Machine-learning estimates, not calculations

crystal & symmetry & system & method & remark & result \\
\hline
ZnTe & F-43m & Sc migration by the interstitial mechanism, zinc-blende, charge +1 & surrogate r2SCAN & - & migration barrier 1.14 eV \\
WC-type tantalum(III) nitride & #187 & vacancy-assisted diffusion of substitutional Ru on N sites & ML-predicted r2SCAN & - & migration barrier 4.98 eV \\
monoclinic HfO2 & P21/c & K on Hf's site next to Nb on Hf's site & ML-predicted HSE06 & - & binding energy E$_{b}$ (positive = bound) for Fermi level at the conduction band minimum -0.52 eV \\
elemental silicon & - & Sb–Ti complex (SbSi–TiSi) & ML-HSE06 & - & binding energy E$_{b}$ (positive = bound) for Sb$_{\mathrm{Si}}^{•}$ + Ti$_{\mathrm{Si}}^{×}$ → (Sb$_{\mathrm{Si}}$-Ti$_{\mathrm{Si}}$)$^{•}$ 0.18 eV \\
wurtzite AlN & P63mc & Re on Al's site next to S on N's site & surrogate HSE06 & shallow levels aren't counted & (+2/+1) CTL below the CBM 3.17 eV \\
2H-tungsten(IV) selenide & - & N–Ni complex (N$_{\mathrm{Se}}$–Ni$_{\mathrm{i}}$) & ML-estimated HSE06 & - & binding energy E$_{b}$ (positive = bound) for Fermi level at the valence band maximum 0.55 eV \\
α-quartz silicon(IV) oxide & #154 & Ge–Li complex (Ge$_{\mathrm{Si}}$–Li$_{\mathrm{i}}$) & ML-HSE06 & - & binding energy E$_{b}$ (positive = bound) for neutral pair from neutral constituents 1.8 eV \\
indium monophosphide & - & Be–W complex (BeIn–WIn) & ML-predicted HSE06 & shallow levels aren't counted & (+1/0) CTL above the VBM 0.96 eV \\